Surrogate-model predictions

BeO (P63mc), +2 state of Pd_int, wurtzite
functional: ML-predicted HSE06
migration barrier: 1.41 eV

LiTaO3, Br_i with charge +1, rhombohedral
functional: estimated HSE06
activation energy for migration: 1.1 eV

InGaZnO4 (P2/m), Te atom at an interstitial site carrying total charge +2, ordered crystalline
functional: estimated r2SCAN
hopping barrier for long-range diffusion: 1.12 eV

rutile GeO2, +1 state of Br on interstitial sites
functional: ML-HSE06
migration barrier: 0.6 eV

polar orthorhombic HfO2, interstitial N atom in charge state -3
functional: ML-estimated r2SCAN
long-range migration barrier: 1.33 eV

ZnTe, C atom at an interstitial site carrying total charge -2, zinc-blende
functional: ML-estimated r2SCAN
long-range migration barrier: 0.85 eV

Y2O3, S on the O site paired with a O vacancy carrying total charge -2, bixbyite
functional: surrogate HSE06
migration barrier: 3.1 eV

Al2O3 (R-3c), As_int, q = 0, corundum
functional: ML-predicted HSE06
migration barrier: 1.58 eV

fluorite CaF2, interstitially diffusing Ni carrying total charge +1
functional: ML-HSE06
energy barrier for diffusion (excluding formation): 1.64 eV

HfZrO4 (Pc), Mg atom at an interstitial site in charge state 0, ordered ferroelectric
functional: ML-HSE06
hopping barrier for long-range diffusion: 1.34 eV

rutile SnO2, Mn_Sn + V_Sn complex [-1]
functional: ML-estimated r2SCAN
hopping barrier for long-range diffusion: 3.14 eV

ZrSiO4, Ti interstitial in the +1 charge state, zircon-type
functional: ML-r2SCAN
hopping barrier for long-range diffusion: 0.65 eV

Si, Ru atom at an interstitial site with charge +1, diamond-cubic
functional: ML-estimated r2SCAN
hopping barrier for long-range diffusion: 0.78 eV

InP, Nb_In-V_In pair with charge -1, zinc-blende
functional: ML-estimated r2SCAN
long-range migration barrier: 1.77 eV

Y3Al5O12, Sb interstitial in the +1 charge state, garnet
functional: ML-predicted HSE06
migration enthalpy: 0.86 eV

SiC, interstitial Ba in charge state +2, 4H
functional: ML-HSE06
diffusion barrier: 2.29 eV

ZnSe (F-43m), vacancy-mediated F_Se (V_Se partner) [+3], zinc-blende
functional: estimated r2SCAN
migration energy: 1.52 eV

rock-salt TiC, Ta_C–V_C pair
functional: ML-predicted r2SCAN
activation energy for migration: 5 eV

ZrO2, mobile interstitial Ru, q = 0, monoclinic
functional: surrogate r2SCAN
kinetic barrier to long-range diffusion: 2.55 eV

La2O3 (P-3m1), migration of interstitial Si, hexagonal, charge +2
functional: estimated r2SCAN
rate-limiting migration barrier: 1.66 eV

SnO, Sb_int(+1), tetragonal
functional: estimated r2SCAN
kinetic barrier to long-range diffusion: 0.76 eV

hcp Ru, vacancy-mediated Na_Ru (V_Ru partner)
functional: surrogate r2SCAN
long-range migration barrier: 2.39 eV

Cu2O, mobile interstitial Si in charge state +4, cuprite
functional: estimated r2SCAN
migration barrier: 1.04 eV

GaN (P63mc), Ti migration by the interstitial mechanism, wurtzite, charge +4
functional: surrogate r2SCAN
migration enthalpy: 1.73 eV

ZnO, +3 state of the Mn interstitial, wurtzite
functional: ML-r2SCAN
rate-limiting migration barrier: 0.82 eV

YF3 (Pnma), Pd migration by the interstitial mechanism, orthorhombic, charge +2
functional: surrogate HSE06
diffusion barrier: 1.84 eV

Ge (Fd-3m), Sr on the Ge site paired with a Ge vacancy carrying total charge -2, diamond-cubic
functional: surrogate HSE06
migration barrier: 2.11 eV

C (Fd-3m), molybdenum migration by the interstitial mechanism, diamond-cubic, charge +1
functional: ML-estimated r2SCAN
migration enthalpy: 2.74 eV

orthorhombic Si2N2O, diffusing Fe interstitials [+1]
functional: surrogate r2SCAN
migration enthalpy: 0.47 eV

Si3N4, P(i) with charge 0, β-phase
functional: surrogate HSE06
rate-limiting migration barrier: 0.58 eV

GaP (F-43m), Hf on interstitial sites in charge state +4, zinc-blende
functional: ML-r2SCAN
rate-limiting migration barrier: 2.36 eV

BAs, interstitial Ni atoms carrying total charge +1, zinc-blende
functional: surrogate HSE06
kinetic barrier to long-range diffusion: 1.25 eV